## Ca1 Dy2 Ni1 O5 (Immm, orthorhombic)
ML-r2SCAN+U results
highest longitudinal-optic mode frequency at the Brillouin zone centre: 780 1/cm

## Ca1 Cu3 O4 (Cmmm, orthorhombic)
ML-DFT (r2SCAN) results
highest longitudinal-optic mode frequency at the Brillouin zone centre: 649 1/cm

## Ruddlesden–Popper Sr2FeO3F
ML-r2SCAN+U results
highest longitudinal-optic mode frequency at the Brillouin zone centre: 699 1/cm

## Co3 O10 Sm1 Sr4 (Amm2, orthorhombic)
ML-r2SCAN+U results
highest longitudinal-optic mode frequency at the Brillouin zone centre: 734 1/cm